| Crystal | Symmetry | Functional | Remark | Maximum zone-center phonon frequency (no LO-TO splitting) [cm-1] |
|---|---|---|---|---|
| Sm2GeO5 | P21/c | ML-DFT-r2SCAN | without LO-TO splitting | 837 |
| KMgV3Zn3S12 | P-1, triclinic | ML-DFT-r2SCAN | without LO-TO splitting | 504 |
| SmBS3 | Pna2_1, orthorhombic | ML-DFT-r2SCAN | without LO-TO splitting | 883 |
| Mg2Sc2O5 | Fmmm, orthorhombic | ML-DFT-r2SCAN | without LO-TO splitting | 686 |
| Sr4NiO5 | P2_1, monoclinic | ML-r²SCAN+U | without LO-TO splitting | 545 |
| Sr2ZrTiO6 | P4mm | ML-DFT-r2SCAN | without LO-TO splitting | 814 |
| SrIn2P2 | R-3m, rhombohedral | ML-r²SCAN+rVV10 | without LO-TO splitting | 279 |
| Y2PuO5 | P2_1/c, monoclinic | ML-DFT-r2SCAN | without LO-TO splitting | 648 |
| MgGe(BO3)2 | I4_1/a, tetragonal | ML-r²SCAN+U | without LO-TO splitting | 1238 |
| NiInAlO4 | Imma, orthorhombic | ML-r²SCAN+U | without LO-TO splitting | 721 |
| Cu2Si2O5 | P1, triclinic | ML-r²SCAN+U | without LO-TO splitting | 1143 |
| RbErTi3Al2O11 | P-1, triclinic | ML-r²SCAN+rVV10 | without LO-TO splitting | 878 |
| PbRh2Sb2O7 | R32, rhombohedral | ML-DFT-r2SCAN | without LO-TO splitting | 708 |
| Ca2CS4 | Pnma, orthorhombic | ML-DFT-r2SCAN | without LO-TO splitting | 878 |
| La2ZnO4 | C2/m, monoclinic | ML-r²SCANh | without LO-TO splitting | 694 |
| chalcopyrite BeGeAs2 | - | ML-DFT-r2SCAN | without LO-TO splitting | 544 |
| Na2ZnO2 | P2_1/c, monoclinic | ML-r²SCAN+U | without LO-TO splitting | 576 |
| Sr3Mg6Ge2Pb4Se7O14 | C222_1, orthorhombic | ML-DFT-r2SCAN | without LO-TO splitting | 775 |
| InTeCl | C2 | ML-r²SCAN+rVV10 | without LO-TO splitting | 260 |
| CsLiThF6 | P-3 | ML-DFT-r2SCAN | without LO-TO splitting | 522 |
| Li4NbCr2SeCl11 | Pm, monoclinic | ML-r²SCAN+U+rVV10 | without LO-TO splitting | 400 |
| Y3SbO6 | R-3, rhombohedral | ML-DFT-r2SCAN | without LO-TO splitting | 603 |
| Be2Sb2O7 | C2/m, monoclinic | ML-DFT-r2SCAN | without LO-TO splitting | 1021 |
| Sr4In2Se2S5 | P4/mbm, tetragonal | ML-r²SCAN+rVV10 | without LO-TO splitting | 364 |